Machine-learning estimates, not calculations

## polar orthorhombic HfO2, nearest-neighbour configuration of the W_Hf substitutional defect and the Mg_Hf substitutional defect
surrogate HSE06 results
remark: shallow levels aren't counted
energy of the 0/-1 transition above the valence band top: 3.42 eV

## β-Ga2O3, 1NN complex of substitutional Cl on the O site with P occupying one O site
ML-estimated HSE06 results
remark: shallow levels aren't counted
+4/+2 level, VBM-referenced: 1.52 eV

## hafnon, HfSiO4, As on O's site next to Ge on Hf's site
ML-HSE06 results
binding energy of the pair in charge state 0: 1.47 eV

## wurtzite BeO, single Cl interstitial immediately neighbouring one Co atom in an interstitial position
estimated HSE06 results
remark: shallow levels aren't counted
position of the +1/0 level above the VBM: 5.11 eV

## HfZrO4 (Pc), one Zn atom in place of a host Hf atom paired with the Ti-on-Zr substitution at nearest-neighbour distance, an ordered alloy
surrogate HSE06 results
remark: shallow levels aren't counted
ε(+2/+1) above the valence band maximum: 0.44 eV

## β-Si3N4, complex of substitutional indium on the silicon sublattice and a Fe_i interstitial
ML-estimated HSE06 results
binding energy when E_F lies at mid-gap: 0.86 eV

## TaC, Pd_C + V_C complex, rock-salt
surrogate r2SCAN results
migration barrier: 3.91 eV

## rock-salt MgO, H_i-H_i complex
estimated HSE06 results
binding energy (positive if they attract) (H_i(-1) + H_i(-1) → H_i–H_i(-2)): -0.18 eV

## cubic GaP, As_P-Se_P complex
surrogate HSE06 results
fixed-charge binding energy (q = +1): -0.04 eV

## 4H-SiC, first-neighbour pair formed by the Na interstitial and C at an interstitial site
estimated HSE06 results
reaction energy gain for C_i(-2) + Na_i(+1) → C_i–Na_i(-1): 2.05 eV

## h-BN (P63/mmc), Re replacing a B atom beside substitutional Ga on the N sublattice
ML-estimated HSE06 results
neutral-state association energy: 3.71 eV

## diamond cubic Si (Fd-3m), C_i interstitial paired with a Ni_i interstitial
surrogate HSE06 results
remark: shallow levels aren't counted
0/-1 thermodynamic level (from VBM): 0.98 eV

## rutile SnO2 (P42/mnm), complex of iron at a tin site and silicon replacing an oxygen atom
ML-predicted HSE06 results
binding energy, neutral complex from neutral partners: 1.1 eV

## rhombohedral LaAlO3, complex of iron replacing a lanthanum atom and hafnium substituting for lanthanum
ML-HSE06 results
association energy for Fe_La(+1) + Hf_La(+1) → Fe_La–Hf_La(+2): 0.16 eV

## zinc-blende InP, N(i) with charge -3
ML-predicted HSE06 results
migration barrier: 1.73 eV

## bixbyite In2O3, single S atom replacing O directly beside the Nb_In substitutional defect
ML-estimated HSE06 results
binding energy associated with Nb_In(+2) + S_O(+6) → Nb_In–S_O(+8): -2.69 eV

## zinc-blende ZnSe (F-43m), complex of one Al atom in place of a host Zn atom and the I-on-Se substitution at nearest-neighbour separation
ML-predicted HSE06 results
binding energy (positive if they attract) (between neutral defects): -0.47 eV

## cubic BAs (F-43m), Al on B's site next to interstitial N
ML-predicted HSE06 results
remark: shallow levels aren't counted
location of ε(0/-1) above the valence band edge: 0.7 eV

## wurtzite GaN, C substituting for N adjacent to F occupying one N site
estimated HSE06 results
remark: shallow levels aren't counted
+1/-1 charge-state transition energy above the VBM: 3.03 eV

## CoSi2 (Fm-3m), K migration by the vacancy mechanism, fluorite-type, on Si's site, paired with a vacancy of Si
ML-r2SCAN results
kinetic barrier to long-range diffusion: 2.25 eV

## anatase TiO2 (I41/amd), I_O-Ni_i pair
surrogate HSE06 results
binding energy (positive if they attract) (I_O(+1) + Ni_i(0) → I_O–Ni_i(+1)): 0.12 eV

## monoclinic ZrO2, Cu on Zr's site next to interstitial F
surrogate HSE06 results
remark: shallow levels aren't counted
energy of the -1/-2 transition above the valence band top: 1.67 eV

## litharge-type SnO, In_Sn-In_Sn pair
estimated HSE06 results
remark: shallow levels aren't counted
energy of the -1/-2 transition above the valence band top: 0.27 eV

## bixbyite Sc2O3, mobile interstitial Co, q = +1
estimated r2SCAN results
long-range migration barrier: 1.36 eV

## Y3Al5O12, interstitially diffusing In carrying total charge +3, garnet
ML-predicted HSE06 results
migration barrier: 1.09 eV

## α-quartz SiO2 (P3221), complex of Al on the Si sublattice and the Y-on-Si substitution at nearest-neighbour separation
ML-HSE06 results
remark: shallow levels aren't counted
transition level above valence band (0/-1): 1.89 eV

## cubic diamond (C), nearest-neighbour configuration of the Zn-on-C substitution and the H interstitial
surrogate HSE06 results
complex binding energy, Zn_C(0) + H_i(0) → Zn_C–H_i(0): 3.31 eV

## cuprite Cu2O, K in interstitial configuration with charge +1
ML-estimated r2SCAN results
activation energy for migration: 0.27 eV

## GeO2 (P3121), interstitial B diffusion, α-quartz, charge 0
ML-r2SCAN results
migration barrier: 1.93 eV

## α-Al2O3, nearest-neighbor pair of iron substituting for aluminum and beryllium substituting for aluminum
ML-HSE06 results
remark: shallow levels aren't counted
thermodynamic charge transition level (+3/+2) from the valence band: 0.04 eV

## zinc-blende GaAs, substitutional Re on the Ga sublattice paired with Sr on the Ga site
ML-estimated HSE06 results
remark: shallow levels aren't counted
transition level above valence band (+1/0): 0.53 eV

## wurtzite ZnO (P63mc), Ga on Zn's site next to interstitial F
ML-estimated HSE06 results
remark: shallow levels aren't counted
ε(+1/0) referenced to the valence band edge: 0.03 eV